Machine-learning estimates, not calculations

Formula, Case, Functional, Migration barrier [eV]
3C-carborundum, "vacancy-mediated Ni diffusion on the Si sublattice, 1- charge state", surrogate r²SCAN, 3.61